Machine-learning estimates, not calculations

Compound	Theory	Remark	Interfacial work of separation [J/m²]
cubic TbAs(100)/hexagonal Be(0001) interface	estimated r²SCAN+rVV10	-	1.41
W(100) (Im-3m)/cubic LiBr(100) interface	estimated r²SCAN+rVV10	this method failed a lab check: work of separation	0.58
Pm-3m ZrRu(110) on P63/mmc Mg(0001)	estimated r²SCAN+rVV10	-	2.36
P63/mmc V2AlC(0001) on Fm-3m PbSe(100)	estimated r²SCAN+rVV10	this method failed a lab check: work of separation	2.72
hexagonal CuI(10-10)/tetragonal HfO2(101) interface	estimated r²SCAN+rVV10	-	0.4
orthorhombic CaAg(001)/monoclinic AlNbO4(001) interface	estimated r²SCAN+rVV10	this method failed a lab check: work of separation	0.75
cubic Nb(110)/orthorhombic PtGe2(101) interface	estimated r²SCAN+rVV10	-	3.58
tetragonal IrO2(100)/tetragonal CuGaSe2(110) interface	estimated r²SCAN+rVV10	this method failed a lab check: work of separation	1.36
cubic NiSi2(111)/cubic HoMg(110) interface	estimated r²SCAN+rVV10	-	2.79
Pnma Ni3B(010) on P-3m1 Sc2C(0001)	estimated r²SCAN+rVV10	-	4.08
cubic V3Sn(100)/hexagonal AuSn(10-11) interface	estimated r²SCAN+rVV10	-	2.64
cubic Ir2P(111)/cubic GaAs(111)B interface	estimated r²SCAN+rVV10	this method failed a lab check: work of separation	2.65
cubic NdB6(111)/hexagonal MoC(10-10) interface	estimated r²SCAN+rVV10	-	3.07
monoclinic Ni3Sn4(001)/cubic CsAu(110) interface	estimated r²SCAN+rVV10	this method failed a lab check: work of separation	0.9
hexagonal SrAg5(10-10)/tetragonal AgGaTe2(110) interface	estimated r²SCAN+rVV10	this method failed a lab check: work of separation	1.28
Fd-3m C(100) on Cmc21 Rb2S3(010)	estimated r²SCAN+rVV10	-	2.77
Sc2Si2O7(110) covered by Pb(001)	estimated r²SCAN+rVV10	this method failed a lab check: a work of adhesion's change between two substrates	0.34
hexagonal LaCu2(0001)/tetragonal Bi2O2Se(101) interface	estimated r²SCAN+rVV10	this method failed a lab check: work of separation	2.2
cubic Si(110)/orthorhombic Bi2Al4O9(010) interface	estimated r²SCAN+rVV10	-	1.38
cubic InAs(110)/monoclinic ZrSe3(001) interface	estimated r²SCAN+rVV10	-	0.24
trigonal Zr5Te6(11-20)/trigonal ZrTe2(0001) interface	estimated r²SCAN+rVV10	-	0.69
P63/mmc Be(0001) on Im-3m Mo(111)	estimated r²SCAN+rVV10	-	4.23
trigonal TiTe2(0001)/hexagonal NbSi2(0001) interface	estimated r²SCAN+rVV10	-	0.99
cubic ZnTe(100)/tetragonal InGaSb2(001) [zincblende (100)] interface	estimated r²SCAN+rVV10	-	0.82
cubic Li(110)/tetragonal Mo2B(001) interface	estimated r²SCAN+rVV10	-	2.33
Pm-3m YbIn(110) on I4/mcm Mo2B(001)	estimated r²SCAN+rVV10	-	3.07
N-terminated Ti3AlN(111) covered by W(110)	estimated r²SCAN+rVV10	this method has passed no lab check, and failed one on pairs that react	4.79
cubic YP(100)/tetragonal MgF2(110) interface	estimated r²SCAN+rVV10	this method failed a lab check: work of separation	0.52
cubic Pd(100)/cubic MgAu(110) interface	estimated r²SCAN+rVV10	-	3.49
cubic HfB12(100)/hexagonal C(0001) interface	estimated r²SCAN+rVV10	-	0.33
monoclinic CuAl(001)/hexagonal TaSi2(0001) interface	estimated r²SCAN+rVV10	-	3.29
trigonal MgI2(0001)/cubic SrCl2(111) interface	estimated r²SCAN+rVV10	-	0.16